Please note that all values here are machine-learned estimates of the indicated method's results, not actual calculations or measurements. Some random noise has been added.

The ML-predicted r2SCAN+rVV10 data give the work of separation (relaxed, with the impurity staying on whichever surface gives the lower energy) for a film of indium(101) on fluorite-type nickel disilicide (110) with 12.7 atoms of F per square nanometre at the interface (remark: this method has passed no lab check, and failed one on pairs that react) as about 0.5 J/m2.
Modelling interstitial Co next to interstitial Ni in rutile GeO2 (P42/mnm) with ML-predicted hybrid DFT (HSE06), one finds that the complex binding energy (isolated defects minus complex) for neutral defects is about 0.5 eV.
The ML-predicted r2SCAN+rVV10 data give the relaxed work of separation for the indium(101)-on-FeSi-type rhodium silicide (110) interface carrying B at a dose of 1.1e15 cm^-2 (remark: this method has passed no lab check, and failed one on pairs that react) as about 1.5 J/m2.
In the case of a La dopant on an In site neighboring the Zn interstitial in CuAu-I ordered In0.5Ga0.5As (ordered alloy), the binding energy for neutral pair from neutral constituents (energy cost of separating the pair) from ML-predicted hybrid DFT (HSE06) is 0.90 eV.
Result for an interface holding 11.5 atoms of Ti per square nanometre between copper(111) and B-terminated aluminium diboride-type zirconium diboride (0001) (remark: not checked against measurements), ML-predicted DFT (r2SCAN) level, relaxed work of separation (impurity left on the energetically preferred surface): 3.7 J/m2.
In the case of Mn at an interstitial site attached to a vacancy with one In on neighbouring lattice sites in silicon-I, the interstitial trapping energy (energy before capture minus energy after, neutral charge states throughout) from ML-predicted hybrid DFT (HSE06) is about 2.6 eV.
If you need the binding energy (positive if they attract) (between neutral defects) for a defect pair of an As-site vacancy and Pd at the Al position (V(As)–Pd(Al)) in zinc-blende AlAs, ML-predicted hybrid DFT (HSE06) gives about 2.3 eV.
With the ML-predicted hybrid DFT (HSE06) functional, the pair binding energy for neutral defects (energy cost of separating the pair) for Ge on In's site next to Mg on In's site in bixbyite In2O3 (Ia-3) works out to 2.6 eV.
ML-predicted DFT (r2SCAN) | rhodium(111) in contact with δ-MoN-type molybdenum mononitride (101̄1) across an interface containing S at a coverage of 0.90 ML (remark: not checked against measurements) | relaxed interfacial work of separation | about 1.8 J/m2
The ML-predicted DFT (r2SCAN) value of the segregation energy (final minus initial energy as the dopant leaves the semiconductor interior for the best interface site) for a single W interstitial at the plane of contact between YGa₆ (relaxed from COD 1523759) and silicon(001) (remark: an idealized interface) is about -1.6 eV.
Note on the (C_{Si}–Hf_{Si}) defect complex in diamond cubic silicon: binding energy of the complex (neutral defects, > 0 is attractive) with ML-predicted hybrid DFT (HSE06) is 1.5 eV.
Entry for a Pd–Na defect pair (Pd$_{\mathrm{Ge}}$–Na$_{\mathrm{i}}$) in zinc-blende SiGe (compositionally ordered alloy): ML-predicted hybrid DFT (HSE06) binding energy (positive if they attract) (between neutral defects) = 1.27 eV.
The ML-predicted DFT (r2SCAN) work of separation after relaxation for the bismuth(0001)/wurtzite-type gallium nitride (101̄0) junction incorporating 3.0e14 H atoms per square centimetre (remark: not checked against measurements) is 0.3 J/m2.
Applied to an interstitial W atom paired with substitutional vanadium on the In site in cubic indium oxide, ML-predicted hybrid DFT (HSE06) gives the association energy for neutral pair from neutral constituents (positive means attraction) as about 1.70 eV.
The entry for an extra Ti atom between lattice sites where europium meets SiGe(001) (remark: an idealized interface) records the ML-predicted DFT (r2SCAN) dopant segregation energy (best interface site relative to the semiconductor interior, negative if the interface is preferred) as -1.59 eV.
Result for the Ge–Br complex (Ge_Cd–Br_Te) in zincblende CdTe (No. 216), ML-predicted hybrid DFT (HSE06) level, Eb for neutral pair from neutral constituents (positive = bound): 0.7 eV.
